Predictions of a model fitted to DFT for known or invented materials (not first-principles results):

1. Al0.375Ga0.625As/In0.5625Al0.125Ga0.3125P on InP(110): ML-HSE06 + SOC (remark: this method failed a lab check) hole barrier from the first layer into the second 0.3 eV
2. CaMg7O8 (space group P3m1, #156), (11-20) surface, from the bulk band edges: ML-HSE06 hybrid DFT ionization energy 5.9 eV
3. film of Pt(001) on calcium hexaboride-type LaB6(111): ML-r2SCAN+rVV10 (remark: this method failed a lab check) work of separation 3.5 J/m²
4. Ag2IrI5 (space group Cmcm, #63), (001) surface, from the bulk band edges: ML-r2SCAN meta-GGA ionization energy 5.6 eV
5. Sr2V15Zn7Rh (space group P2/c, #13): ML-r2SCAN meta-GGA plasma frequency 1.8 eV
6. film of Al3Sc(111) on Sr-terminated orthorhombic perovskite-type SrHfO3(010): ML-r2SCAN+rVV10 (remark: this method failed a lab check) work of separation 1.0 J/m²
7. Hf(0001) on Ca-ended CaZrO3(010) (orthorhombic perovskite structure): ML-r2SCAN+rVV10 (remark: this method failed a lab check) work of separation 1.7 J/m²
8. LaPd3Au9 (space group P21/m): ML-r2SCAN meta-GGA formation energy -0.3 eV/atom